Surrogate-model predictions

ML-DFT-HSE06 run on Si (silicon), silicon interstitial adjacent to interstitial iron finished: binding energy (positive if they attract) (Fermi level at the valence band's top) = 0.1 eV
ML-predicted DFT-HSE06 run on HfZrO4 (HZO) in Pc, silicon on the hafnium site adjacent to phosphorus on the zirconium site, an ordered alloy finished: binding energy (positive if they attract) (Fermi level at mid-gap) = 0.91 eV
ML-estimated DFT-HSE06 run on alpha-quartz SiO2 in P3221, B on Si's site next to Li on Si's site (remark: shallow levels aren't counted) finished: transition level above valence band (-1/-2) = 3.58 eV
ML-predicted DFT-HSE06 run on monoclinic ZrO2 in P21/c, Ta on Zr's site next to interstitial Cl finished: binding energy (positive if they attract) (Ta_Zr(+1) + Cl_i(0) → Ta_Zr–Cl_i(+1)) = 0.06 eV
ML-predicted DFT-HSE06 run on MgO (magnesium oxide), oxygen interstitial adjacent to fluorine on the oxygen site (remark: shallow levels aren't counted) finished: transition level above valence band (+2/+1) = 0.17 eV
ML-DFT-HSE06 run on HfO2 (hafnium oxide) in Pca2_1, niobium on the hafnium site adjacent to niobium on the hafnium site finished: binding energy (positive if they attract) (Nb_Hf(0) + Nb_Hf(0) → Nb_Hf–Nb_Hf(0)) = 0.2 eV
ML-DFT-HSE06 run on C in Fd-3m, Bi migration by the interstitial mechanism, diamond-cubic, charge +1 finished: migration barrier = 5.14 eV
estimated DFT-HSE06 run on β-silicon nitride, zirconium on the silicon site adjacent to silver on the silicon site finished: binding energy (positive if they attract) (Fermi level at the valence band's top) = 0.35 eV
surrogate DFT-HSE06 run on GaP (gallium phosphide), silicon on the gallium site adjacent to selenium on the phosphorus site finished: binding energy (positive if they attract) (Se_P(+1) + Si_Ga(+1) + 2 e⁻ → Se_P–Si_Ga(0)) = -0.17 eV
ML-predicted DFT-HSE06 run on rutile titanium dioxide in P4_2/mnm, interstitial nitrogen adjacent to boron on the titanium site finished: binding energy (positive if they attract) (between neutral defects) = 2.38 eV
surrogate DFT-HSE06 run on 3C-silicon carbide in F-43m, interstitial hydrogen adjacent to tin on the carbon site finished: binding energy (positive if they attract) (Sn_C(0) + H_i(+1) → Sn_C–H_i(+1)) = 0.66 eV
surrogate DFT-r2SCAN run on Sc2O3 in Ia-3, W migration by the vacancy mechanism, bixbyite, on Sc's site, paired with a vacancy of Sc, charge 0 finished: migration barrier = 3.05 eV
ML-DFT-HSE06 run on GaN (gallium nitride), oxygen on the nitrogen site adjacent to barium on the gallium site (remark: shallow levels aren't counted) finished: transition level above valence band (+1/0) = 0.57 eV
ML-estimated DFT-HSE06 run on AlN (aluminum nitride), boron interstitial migration, 1+ charge state finished: migration barrier = 1.33 eV
ML-DFT-HSE06 run on hexagonal lanthanum oxide in P-3m1, interstitial nitrogen adjacent to zirconium on the lanthanum site (remark: shallow levels aren't counted) finished: transition level above valence band (+3/+2) = 1.84 eV
surrogate DFT-HSE06 run on tetragonal rutile tin dioxide, silicon on the tin site adjacent to boron on the tin site (remark: shallow levels aren't counted) finished: transition level above valence band (+1/0) = 0.76 eV
ML-predicted DFT-r2SCAN run on bixbyite indium oxide in Ia-3, hafnium interstitial migration, 2+ charge state finished: migration barrier = 1.87 eV
ML-predicted DFT-HSE06 run on rhombohedral lanthanum aluminate, aluminum interstitial adjacent to germanium on the lanthanum site finished: binding energy (positive if they attract) (Ge_La(-2) + Al_i(+1) → Ge_La–Al_i(-1)) = 3.48 eV
estimated DFT-HSE06 run on BN (boron nitride) in F-43m, phosphorus on the boron site adjacent to calcium on the boron site (remark: shallow levels aren't counted) finished: transition level below conduction band (+2/+1) = 5.72 eV
ML-predicted DFT-HSE06 run on zinc-blende SiGe in F-43m, scandium on the germanium site adjacent to cadmium on the germanium site, an ordered alloy (remark: shallow levels aren't counted) finished: transition level above valence band (-2/-3) = 0.93 eV
surrogate DFT-HSE06 run on β-Ga2O3 in C2/m, Be on Ga's site next to interstitial Mn (remark: shallow levels aren't counted) finished: transition level below conduction band (0/-1) = 0.01 eV
ML-DFT-HSE06 run on theta-alumina in C2/m, titanium on the aluminum site adjacent to gallium on the aluminum site finished: binding energy (positive if they attract) (Ga_Al(0) + Ti_Al(+1) → Ga_Al–Ti_Al(+1)) = 0 eV
ML-predicted DFT-HSE06 run on 2H-molybdenum disulfide, yttrium on the molybdenum site adjacent to fluorine on the sulfur site finished: binding energy (positive if they attract) (between neutral defects) = 2.14 eV
estimated DFT-r2SCAN run on ZnO (zinc oxide), v_{O}-mediated Te_{O} diffusion, 2+ charge state finished: migration barrier = 2.09 eV